# Approximate values from a learned model for real and hypothetical materials

Calculations on Sr5Ti2N6 (C2/c) with ML-r2SCAN + spin-orbit coupling yield a conduction-band spin splitting of 0 meV.
Calculations on CsAgInF5 (C2/c) with ML-r2SCAN + spin-orbit coupling yield a conduction-band spin splitting of 0 meV.
Calculations on K4BaSrMg2P4 (P21, No. 4) with ML-r2SCAN + spin-orbit coupling yield a conduction-band spin splitting of 0 meV.
Calculations on RaNa3TaTe7 (P21/m, No. 11) with ML-r2SCAN + spin-orbit coupling yield a conduction-band spin splitting of 0 meV.
With ML-r2SCAN + spin-orbit coupling, we obtain for Gd3LuI3Br9 (Pmm2, No. 25) a conduction-band spin splitting of 3 meV.
With ML-r2SCAN + spin-orbit coupling, we obtain for Ac2NBr3 (Ibam, No. 72) a conduction-band spin splitting of 0 meV.
Calculations on Be4MoO7 (P63mc, No. 186) with ML-r2SCAN + spin-orbit coupling yield a conduction-band spin splitting of 0 meV.
Calculations on CdInPS (R3m, No. 160) with ML-r2SCAN + spin-orbit coupling yield a conduction-band spin splitting of 0 meV.